Properties predicted by machine learning for materials that may not exist

With ML-HSE06 + SOC, we obtain for MgS0.75Se0.0625Te0.1875/In0.6875Al0.3125As0.4375P0.5625, pseudomorphic on InP(001) (remark: this method failed a lab check) a ΔEv (MgS0.75Se0.0625Te0.1875 relative to In0.6875Al0.3125As0.4375P0.5625) of -1.03 eV.
With ML-HSE06 + SOC, we obtain for InAs1−xPx (x = 0.9375)/InxGa1−xAs (x = 0.5625), pseudomorphic on InP(001) (remark: this method failed a lab check) a ΔEv (InAs0.0625P0.9375 relative to In0.5625Ga0.4375As) of -0.41 eV.
Calculations on Al0.9375Ga0.0625As/Ge0.96875Sn0.03125 on Ge(110) with ML-HSE06 + SOC (remark: this method failed a lab check) yield a ΔEv (Al0.9375Ga0.0625As relative to Ge0.96875Sn0.03125) of -1.29 eV.
With ML-HSE06 + SOC, we obtain for GaAs1−xSbx (x = 0.875)/In0.625Al0.25Ga0.125As, pseudomorphic on GaAs(001) (remark: this method failed a lab check) a ΔEv (GaAs0.125Sb0.875 relative to In0.625Al0.25Ga0.125As) of 0.96 eV.
With ML-HSE06 + SOC, we obtain for Si1−xGex (x = 0.4375)/Si0.25Ge0.6875Sn0.0625, pseudomorphic on Si(110) (remark: this method failed a lab check) a ΔEv (Si0.5625Ge0.4375 relative to Si0.25Ge0.6875Sn0.0625) of -0.49 eV.
Calculations on GaAs1−xSbx (x = 0.1875)/InAs1−xPx (x = 0.5625), pseudomorphic on InP(110) with ML-HSE06 + SOC (remark: this method failed a lab check) yield a ΔEv (GaAs0.8125Sb0.1875 relative to InAs0.4375P0.5625) of 0.39 eV.
Calculations on Hg0.0625Zn0.6875Cd0.25Se/Zn0.6875Mg0.3125Se0.5625Te0.4375, pseudomorphic on Hg0.4375Cd0.5625S(001) with ML-HSE06 + SOC (remark: this method failed a lab check) yield a ΔEv (Hg0.0625Zn0.6875Cd0.25Se relative to Zn0.6875Mg0.3125Se0.5625Te0.4375) of -0.23 eV.
Calculations on MgS0.125Se0.875/AlAs0.9375P0.0625 on GaAs(110) with ML-HSE06 + SOC (remark: this method failed a lab check) yield a ΔEv (MgS0.125Se0.875 relative to AlAs0.9375P0.0625) of -1.46 eV.
With ML-HSE06 + SOC, we obtain for GaAs/AlSb1−xNx (x = 0.0625), pseudomorphic on GaAs(001) (remark: this method failed a lab check) a ΔEv (GaAs relative to AlSb0.9375N0.0625) of -0.67 eV.
With ML-HSE06 + SOC, we obtain for InxGa1−xSb (x = 0.3125)/AlAs1−xSbx (x = 0.5), pseudomorphic on In0.125Al0.875Sb(001) (remark: this method failed a lab check) a ΔEv (In0.3125Ga0.6875Sb relative to AlAs0.5Sb0.5) of 0.53 eV.
Calculations on Hg0.125Zn0.4375Cd0.4375S0.4375Te0.5625/AlAs1−xSbx (x = 0.8125), pseudomorphic on ZnTe(001) with ML-HSE06 + SOC (remark: this method failed a lab check) yield a ΔEv (Hg0.125Zn0.4375Cd0.4375S0.4375Te0.5625 relative to AlAs0.1875Sb0.8125) of -0.55 eV.
Calculations on Al0.9375Ga0.0625Sb/AlAs0.0625Sb0.9375 on InAs(001) with ML-HSE06 + SOC (remark: this method failed a lab check) yield a ΔEv (Al0.9375Ga0.0625Sb relative to AlAs0.0625Sb0.9375) of 0.08 eV.
With ML-HSE06 + SOC, we obtain for Ge1−xSnx (x = 0.125)/Si1−xGex (x = 0.59375), pseudomorphic on Si0.25Ge0.75(110) (remark: this method failed a lab check) a ΔEv (Ge0.875Sn0.125 relative to Si0.40625Ge0.59375) of 0.65 eV.
Calculations on GaN/In0.3125Al0.25Ga0.4375N, pseudomorphic on AlN(0001) with ML-HSE06 + SOC (remark: this method failed a lab check) yield a ΔEv (GaN relative to In0.3125Al0.25Ga0.4375N) of -0.23 eV.
Calculations on AlxGa1−xAs (x = 0.875)/In0.9375Al0.0625As0.3125P0.6875, pseudomorphic on GaAs(001) with ML-HSE06 + SOC (remark: this method failed a lab check) yield a ΔEv (Al0.875Ga0.125As relative to In0.9375Al0.0625As0.3125P0.6875) of -0.35 eV.
Calculations on CdxMg1−xTe (x = 0.25)/CdSe1−xTex (x = 0.75), pseudomorphic on CdTe(001) with ML-HSE06 + SOC (remark: this method failed a lab check) yield a ΔEv (Cd0.25Mg0.75Te relative to CdSe0.25Te0.75) of -0.39 eV.
With ML-HSE06 + SOC, we obtain for Si1−xGex (x = 0.25)/Si1−xSnx (x = 0.03125), pseudomorphic on Si0.5Ge0.5(001) (remark: this method failed a lab check) a ΔEv (Si0.75Ge0.25 relative to Si0.96875Sn0.03125) of 0.08 eV.
Calculations on In0.125Al0.1875Ga0.6875As/In0.1875Ga0.8125As0.75Sb0.25, pseudomorphic on GaAs(001) with ML-HSE06 + SOC (remark: this method failed a lab check) yield a ΔEv (In0.125Al0.1875Ga0.6875As relative to In0.1875Ga0.8125As0.75Sb0.25) of -0.52 eV.
Calculations on InxAl1−xAs (x = 0.375)/InxAl1−xAs (x = 0.625), pseudomorphic on GaAs(001) with ML-HSE06 + SOC (remark: this method failed a lab check) yield a ΔEv (In0.375Al0.625As relative to In0.625Al0.375As) of -0.21 eV.
Calculations on InAs1−xSbx (x = 0.375)/HgxMg1−xTe (x = 0.5625), pseudomorphic on InAs(110) with ML-HSE06 + SOC (remark: this method failed a lab check) yield a ΔEv (InAs0.625Sb0.375 relative to Hg0.5625Mg0.4375Te) of 0.25 eV.
With ML-HSE06 + SOC, we obtain for Zn0.4375Cd0.5625Se/Hg0.125Zn0.5625Cd0.3125Se on InP(001) (remark: this method failed a lab check) a ΔEv (Zn0.4375Cd0.5625Se relative to Hg0.125Zn0.5625Cd0.3125Se) of -0.10 eV.
With ML-HSE06 + SOC, we obtain for GaAs1−xSbx (x = 0.4375)/Zn0.75Mg0.25S0.25Se0.75, pseudomorphic on In0.75Ga0.25P(001) (remark: this method failed a lab check) a ΔEv (GaAs0.5625Sb0.4375 relative to Zn0.75Mg0.25S0.25Se0.75) of 1.63 eV.
Calculations on InxGa1−xAs (x = 0.25)/In0.3125Ga0.6875As0.125P0.875, pseudomorphic on Al0.25Ga0.75P(001) with ML-HSE06 + SOC (remark: this method failed a lab check) yield a ΔEv (In0.25Ga0.75As relative to In0.3125Ga0.6875As0.125P0.875) of 0.56 eV.
With ML-HSE06 + SOC, we obtain for GaAs1−xSbx (x = 0.4375)/In0.125Al0.375Ga0.5As0.4375P0.5625, pseudomorphic on GaAs0.5625P0.4375(110) (remark: this method failed a lab check) a ΔEv (GaAs0.5625Sb0.4375 relative to In0.125Al0.375Ga0.5As0.4375P0.5625) of 1.15 eV.